1. hexagonal Dy(0001) deposited on orthorhombic BaZnF<sub>4</sub>(010): ML-r2SCAN+rVV10 (remark: this method failed a lab check) work of separation 1.2 J m-2
2. matlockite-type BaHBr(001) deposited on tetragonal AgLaOS(001): ML-r2SCAN+rVV10 (remark: this method failed a lab check) work of separation 0.6 J m-2
3. I41/amd ScPO4(100) on Pmc21 AlInN2(110) [wurtzite (10-10)], fit 2: ML-r2SCAN+rVV10 (remark: this method failed a lab check) work of separation 1.1 J m-2
4. orthorhombic perovskite BaTiO<sub>3</sub>(100) deposited on tetragonal CuInSe<sub>2</sub>(110): ML-r2SCAN+rVV10 (remark: this method failed a lab check) work of separation 0.7 J m-2
5. rhombohedral NiS(11-20) deposited on face-centered cubic Au(111): ML-r2SCAN+rVV10 (remark: this method failed a lab check) work of separation 1.3 J m-2
6. Fd-3m Pd13Te3(111) on P63mc AlN(10-10): ML-r2SCAN+rVV10 (remark: this method failed a lab check) work of separation 2.3 J m-2
7. face-centered cubic Pt(100) deposited on tetragonal SrTiN<sub>2</sub>(001): ML-r2SCAN+rVV10 (remark: this method failed a lab check) work of separation 2.0 J m-2
8. α-CaF<sub>2</sub>(110) deposited on tetragonal Ba<sub>2</sub>OTe(001): ML-r2SCAN+rVV10 (remark: this method failed a lab check) work of separation 0.4 J m-2
9. trigonal Ni<sub>2</sub>In<sub>3</sub>(0001) deposited on cubic Fe(110): ML-r2SCAN+rVV10 (remark: this method failed a lab check) work of separation 2.9 J m-2
10. β-Co(111) deposited on rhombohedral AlF<sub>3</sub>(10-11): ML-r2SCAN+rVV10 (remark: this method failed a lab check) work of separation 0.7 J m-2
11. rhombohedral MoS<sub>2</sub>(0001) deposited on cubic GaP(111)B: ML-r2SCAN+rVV10 (remark: this method failed a lab check) work of separation 0.4 J m-2
12. hexagonal CdS(11-20) deposited on tetragonal CuGaSe<sub>2</sub>(110): ML-r2SCAN+rVV10 (remark: this method failed a lab check) work of separation 0.6 J m-2
13. rosiaite-type PbSb<sub>2</sub>O<sub>6</sub>(10-11) deposited on rhombohedral RbHoO<sub>2</sub>(0001): ML-r2SCAN+rVV10 (remark: this method failed a lab check) work of separation 0.5 J m-2
14. hexagonal Hf(0001) deposited on monoclinic MoO<sub>2</sub>(10-1): ML-r2SCAN+rVV10 (remark: this method failed a lab check) work of separation 4.3 J m-2
15. Pnma Mg2SiO4(100) on P42/mnm TiO2(100): ML-r2SCAN+rVV10 (remark: this method failed a lab check) work of separation 1.0 J m-2
16. Pm-3m KMgH3(110) on P-3m1 Ge2Sb2Te5(0001): ML-r2SCAN+rVV10 (remark: this method failed a lab check) work of separation 0.3 J m-2
17. tetragonal LaOF(100) deposited on chalcopyrite MgGeAs<sub>2</sub>(001): ML-r2SCAN+rVV10 (remark: this method failed a lab check) work of separation 1.1 J m-2
18. orthorhombic CaTiO<sub>3</sub>(100) deposited on cubic RuTe<sub>2</sub>(100): ML-r2SCAN+rVV10 (remark: this method failed a lab check) work of separation 0.6 J m-2
19. P21/c La2SiO5(010) on F-43m AlP(100): ML-r2SCAN+rVV10 (remark: this method failed a lab check) work of separation 1.4 J m-2
20. rhombohedral Ga<sub>2</sub>O<sub>3</sub>(0001) deposited on trigonal PtS<sub>2</sub>(0001): ML-r2SCAN+rVV10 (remark: this method failed a lab check) work of separation 0.5 J m-2
21. rock-salt NbN(100) deposited on CsCl-type YAg(111): ML-r2SCAN+rVV10 (remark: this method failed a lab check) work of separation 2.2 J m-2
22. cubic Ti<sub>2</sub>C(100) deposited on hexagonal Ti<sub>2</sub>InN(0001): ML-r2SCAN+rVV10 (remark: this method failed a lab check) work of separation 4.0 J m-2
23. I4/mmm Ba2ZrS4(001) on I-43m Pd16S7(110): ML-r2SCAN+rVV10 (remark: this method failed a lab check) work of separation 1.4 J m-2
24. I4/mcm Mo2B(211) on R-3m AgScO2(01-12): ML-r2SCAN+rVV10 (remark: this method failed a lab check) work of separation 2.1 J m-2